{"formula": "Cu7Al", "sg": "Fm-3m", "xc": "ML-r²SCAN", "shear modulus [GPa]": 55}
{"formula": "Na(110) on YTaO4(010) (M′-fergusonite structure)", "xc": "ML-r2SCAN+rVV10 with HSE06 band edges", "electron injection barrier [eV]": 0.49}
{"formula": "PbSrNiO4", "sg": "Imma, No. 74", "xc": "ML-HSE06", "predicted band gap E_g [eV]": 1.74}
{"formula": "amorphous Lu50Zr45Ta5 oxide", "xc": "ML-r²SCAN", "remark": "a learned potential made the glass", "ε_s": 19.2}
{"formula": "KSc7GaPt21", "sg": "P3m1, No. 156", "xc": "ML-r²SCAN", "remark": "without LO-TO splitting", "ω_max(Γ) [cm⁻¹]": 266}
{"formula": "KMn(SO4)2", "sg": "C2/m, No. 12", "xc": "ML-r2SCAN+U and HSE06", "static dielectric constant": 6.9}
{"formula": "AlAs0.125P0.875/GaAs0.125P0.875 on GaP(001)", "xc": "ML-HSE06 + spin-orbit coupling", "remark": "this method failed a lab check", "conduction band offset E_c(GaAs0.125P0.875) − E_c(AlAs0.125P0.875) [eV]": 0.61}
{"formula": "KCu2SiO2F3", "sg": "P-4, No. 81", "case": "(102)-oriented surface", "xc": "ML-r²SCAN", "γ_surf [J/m^2]": 0.33}
{"formula": "Zn9Ga2Al", "sg": "P4/mmm, No. 123", "xc": "ML-r²SCAN", "K_0 [GPa]": 82}
{"formula": "BiAl0.75Ga0.25O3/LaAl0.75In0.25O3 heterostructure, pseudomorphic on KNbO3(001)", "xc": "an ML model of a dielectric-dependent hybrid + spin-orbit coupling", "remark": "this method failed a lab check", "conduction band offset E_c(LaAl0.75In0.25O3) − E_c(BiAl0.75Ga0.25O3) [eV]": 2.51}
{"formula": "Li3NbSe4", "sg": "P-43m", "case": "Nb on Li's site", "xc": "ML-DD-RSH-CAM", "remark": "further charges may be stable", "(−1/0) thermodynamic transition level above the valence band edge [eV]": 3.82}
{"formula": "GaAl2BO6", "sg": "Pnma, No. 62", "xc": "ML-r²SCAN", "mean linear CTE at 300 K [10⁻⁶/K]": 5.5}
{"formula": "MgB2 on Ge(001)", "xc": "ML-r2SCAN with HSE06 band edges", "remark": "this method failed a lab check", "electron injection barrier [eV]": 0.43}
{"formula": "YScS3", "sg": "R3c, No. 161", "case": "Mg dopant on a Sc site (Mg_Sc)", "xc": "an ML model of the study of a defect (r2SCAN, against HSE06's band edges)", "remark": "further charges may be stable", "defect formation energy at mid-gap under the most favorable growth conditions [eV]": 0.11}
{"formula": "Ru2Si on Ge(001)", "xc": "ML-r²SCAN", "specific interface energy γ_i [J/m^2]": 0.80}
{"formula": "BaBe5Au3", "sg": "Cmcm, No. 63", "case": "(011)-oriented surface", "xc": "ML-r²SCAN", "work function Φ [eV]": 3.55}
{"formula": "HfPb on top of amorphous SiO2", "xc": "ML-r²SCAN", "remark": "a learned potential made the glass; this method failed a lab check", "metal gate effective work function [eV]": 4.16}
{"formula": "a-SiO2/a-HfO2 interface with Ge–Sn oxide interlayer (cation ratio 75:25)", "xc": "ML-r²SCAN", "remark": "a learned potential made the glass; this method failed a lab check; the HfO2 is largely crystalline", "threshold-voltage change (ΔV_TH) [V]": -0.081}
{"formula": "Er2As3O8", "sg": "P21/m, No. 11", "xc": "ML-r2SCAN+U", "remark": "without LO-TO splitting", "ω_max(Γ) [cm⁻¹]": 850}
{"formula": "Pd (110)/1L ZrS3", "xc": "ML-r2SCAN+rVV10 with HSE06 band edges", "remark": "this method failed a lab check", "electron injection barrier [eV]": 0.47}
{"formula": "Si3Mo2RuRh10", "sg": "C2/m", "xc": "ML-r²SCAN", "shear modulus [GPa]": 128}
{"formula": "amorphous Se0.8Te0.11As0.05Ge0.04", "xc": "ML-r2SCAN+rVV10", "remark": "a learned potential made the glass", "formation energy [eV atom⁻¹]": 0.05}
{"formula": "AgBi3O2(PO4)2", "sg": "P1, No. 1", "case": "N dopant on an O site (N_O)", "xc": "ML-r2SCAN with HSE06 band edges", "remark": "further charges may be stable", "(−1/0) thermodynamic transition level above the valence band edge [eV]": 1.10}
{"formula": "amorphous In37Zn26Zr22Fe15 oxide", "xc": "ML-r²SCAN", "remark": "a learned potential made the glass", "ε_s": 17.5}